Surrogate-model predictions

[surrogate r²SCAN+rVV10] N-ended tungsten carbide-type TaN (101̄2) with a CuAu (101) overlayer (remark: this method has passed no lab check, and failed one on pairs that react): W_sep = 1.52 J m⁻²
[surrogate r²SCAN+rVV10] film of Ir₃Si (101) on TmIn₃ (100): W_sep = 3.55 J m⁻²
[surrogate r²SCAN+rVV10] Fd-3m LaMg2(111) on I-42m Cu2ZnSiTe4(103) (remark: this method failed a lab check: work of separation): W_sep = 2.16 J m⁻²
[surrogate r²SCAN+rVV10] R-3m PtCoO2(0001) on C2/m Ga2O3(100) (remark: this method failed a lab check: work of separation): W_sep = 2.61 J m⁻²
[surrogate r²SCAN+rVV10] film of SrGa₄ (103) on Ti₅Se₄ (110): W_sep = 0.93 J m⁻²
[surrogate r²SCAN+rVV10] film of Au (110) on LuMg (110): W_sep = 3.64 J m⁻²
[surrogate r²SCAN+rVV10] film of cubic GaN (110) on cubic La₂O₃ (110): W_sep = 1.39 J m⁻²
[surrogate r²SCAN+rVV10] P4/nmm TaMoN(001) on C2/m Ni3Sn4(001): W_sep = 1.69 J m⁻²
[surrogate r²SCAN+rVV10] film of AlB₂ (101̄2) on NdS (100): W_sep = 1.67 J m⁻²
[surrogate r²SCAN+rVV10] film of RhSi (111) on Pr (0001): W_sep = 3.78 J m⁻²
[surrogate r²SCAN+rVV10] film of CaF₂ (110) on HgF₂ (110): W_sep = 1.39 J m⁻²
[surrogate r²SCAN+rVV10] film of In (101) on LaNi₂ (111): W_sep = 2.4 J m⁻²
[surrogate r²SCAN+rVV10] P63/mmc Ti2AlN(0001) on Pm-3m HfRu(111): W_sep = 4.9 J m⁻²
[surrogate r²SCAN+rVV10] Fm-3m Pt(100) on R-3c Ni3C(11-23): W_sep = 4.34 J m⁻²
[surrogate r²SCAN+rVV10] Pm-3m TaIr3(100) on Fm-3m PbSe(100) (remark: this method failed a lab check: work of separation): W_sep = 2.41 J m⁻²
[surrogate r²SCAN+rVV10] film of NbC (100) on Co₂MnGa (100): W_sep = 3.32 J m⁻²
[surrogate r²SCAN+rVV10] film of YGe (010) on BaBiO₃ (101̄) (remark: this method failed a lab check: work of separation): W_sep = 3.32 J m⁻²
[surrogate r²SCAN+rVV10] film of Ag (100) on V₃B₂ (201): W_sep = 2.79 J m⁻²
[surrogate r²SCAN+rVV10] Fm-3m Pd(110) on Pm-3m TaIr3(111): W_sep = 4.19 J m⁻²
[surrogate r²SCAN+rVV10] film of Hf₂Ge (101) on Sr (101̄1): W_sep = 1.41 J m⁻²
[surrogate r²SCAN+rVV10] film of LaTe (100) on AlTaO₄ (010) (remark: this method failed a lab check: work of separation): W_sep = 1.42 J m⁻²
[surrogate r²SCAN+rVV10] Immm Nb3B4(101) on Pnnm Zr2Se(100): W_sep = 2.44 J m⁻²
[surrogate r²SCAN+rVV10] film of NdCd (100) on LaGa₂ (0001): W_sep = 2.58 J m⁻²
[surrogate r²SCAN+rVV10] film of W₂B (101) on TaB (111): W_sep = 7.78 J m⁻²
[surrogate r²SCAN+rVV10] P4/nmm SnO(001) on I41/a BaMoO4(001): W_sep = 0.41 J m⁻²
[surrogate r²SCAN+rVV10] film of Fe (110) on Mo₅Si₃ (101): W_sep = 4.75 J m⁻²
[surrogate r²SCAN+rVV10] film of Cu (111) on Ti₂C (110): W_sep = 3.53 J m⁻²
[surrogate r²SCAN+rVV10] film of MgB₂ (101̄0) on LaCd (111): W_sep = 2.99 J m⁻²
[surrogate r²SCAN+rVV10] Pmmn Ag3Sn(100) on Immm Sr2PdO3(001) (remark: this method failed a lab check: work of separation): W_sep = 0.73 J m⁻²
[surrogate r²SCAN+rVV10] film of PtCoO₂ (0001) on WC (112̄0): W_sep = 6.36 J m⁻²
[surrogate r²SCAN+rVV10] Im-3m Fe(100) on F-43m SiC(100) (remark: this method failed a lab check: work of separation): W_sep = 5.99 J m⁻²
[surrogate r²SCAN+rVV10] Fm-3m CoSi2(110) on Fm-3m K2O(111) (remark: this method failed a lab check: work of separation): W_sep = 0.75 J m⁻²